Q: What does ML-r²SCAN give for AlGeTaOx glass (Al:Ge:Ta = 80:15:5) (remark: a learned potential made the glass)?
A: The formation energy is -2.93 eV per atom.

Task: estimate the ML-r²SCAN result for amorphous Ti57Si32Mg11 oxide (remark: a learned potential made the glass).
Answer: formation energy -2.93 eV per atom

Task: estimate the ML-r2SCAN+D3 result for Ge–Sb–Te glass (34 at.% Ge, 20 at.% Sb and 46 at.% Te) (remark: a learned potential made the glass).
Answer: formation energy 0.06 eV per atom

Q: What does ML-r²SCAN give for Al0.53Si0.39La0.08Ox glass (remark: a learned potential made the glass)?
A: The formation energy is -3.09 eV per atom.

Task: estimate the ML-r2SCAN+D3 result for Ge–Si–Te–S glass (11 at.% Ge, 6 at.% Si, 26 at.% Te and 57 at.% S) (remark: a learned potential made the glass).
Answer: formation energy -0.16 eV per atom

Q: What does ML-r²SCAN give for Si0.57Ta0.38Mg0.05Ox glass (remark: a learned potential made the glass)?
A: The formation energy is -2.93 eV per atom.

Q: What does ML-r²SCAN give for amorphous Sr36La24Si23Y17 oxide (remark: a learned potential made the glass)?
A: The formation energy is -3.37 eV per atom.

Task: estimate the ML-r2SCAN+D3 result for Si–As–Te glass (29 at.% Si, 44 at.% As and 27 at.% Te) (remark: a learned potential made the glass).
Answer: formation energy 0.04 eV per atom

Q: What does ML-r2SCAN+D3 give for Ge–Sb–Se glass (22 at.% Ge, 6 at.% Sb and 72 at.% Se) (remark: a learned potential made the glass)?
A: The formation energy is -0.14 eV per atom.

Task: estimate the ML-r²SCAN result for amorphous As95Al5 oxide (remark: a learned potential made the glass).
Answer: formation energy -1.84 eV per atom

Q: What does ML-r2SCAN+D3 give for Ga–As–Se glass (6 at.% Ga, 63 at.% As and 31 at.% Se) (remark: a learned potential made the glass)?
A: The formation energy is -0.02 eV per atom.

Task: estimate the ML-r²SCAN result for Si-Y-O-N glass (cation ratio Si:Y = 59:41, N/(N+O) = 0.11) (remark: a learned potential made the glass).
Answer: formation energy -3.07 eV per atom

Task: estimate the ML-r²SCAN result for amorphous Sr64As20Sc10La6 oxide (remark: a learned potential made the glass).
Answer: formation energy -2.91 eV per atom

Q: What does ML-r2SCAN+D3 give for amorphous Ge28As6Se35Te31 (remark: a learned potential made the glass)?
A: The formation energy is -0.05 eV per atom.

Task: estimate the ML-r2SCAN+D3 result for Ge–Si–Te–Se glass (8 at.% Ge, 36 at.% Si, 30 at.% Te and 26 at.% Se) (remark: a learned potential made the glass).
Answer: formation energy -0.11 eV per atom

Task: estimate the ML-r²SCAN result for amorphous Ti52Ge25Sr23 oxide (remark: a learned potential made the glass).
Answer: formation energy -2.86 eV per atom

Q: What does ML-r²SCAN give for La-Si-Mg-O-N glass (cation ratio La:Si:Mg = 37:37:26, N/(N+O) = 0.17) (remark: a learned potential made the glass)?
A: The formation energy is -2.91 eV per atom.

Task: estimate the ML-r2SCAN+D3 result for Ge–Si–Te–Se glass (11 at.% Ge, 21 at.% Si, 42 at.% Te and 26 at.% Se) (remark: a learned potential made the glass).
Answer: formation energy -0.10 eV per atom

Task: estimate the ML-r²SCAN result for Si0.5Sc0.5Ox glass (remark: a learned potential made the glass).
Answer: formation energy -3.27 eV per atom

Q: What does ML-r²SCAN give for Si0.4Al0.37La0.23Ox glass (remark: a learned potential made the glass)?
A: The formation energy is -3.20 eV per atom.

Task: estimate the ML-r2SCAN+D3 result for Ge–As–S glass (17 at.% Ge, 20 at.% As and 63 at.% S) (remark: a learned potential made the glass).
Answer: formation energy -0.18 eV per atom

Task: estimate the ML-r²SCAN result for Y0.37Al0.35Si0.15Ti0.13Ox glass (remark: a learned potential made the glass).
Answer: formation energy -3.37 eV per atom

Q: What does ML-r²SCAN give for SiAlScOx glass (Si:Al:Sc = 82:11:7) (remark: a learned potential made the glass)?
A: The formation energy is -2.97 eV per atom.

Q: What does ML-r²SCAN give for Si-Al-O-N glass (cation ratio Si:Al = 91:9, N/(N+O) = 0.35) (remark: a learned potential made the glass)?
A: The formation energy is -2.17 eV per atom.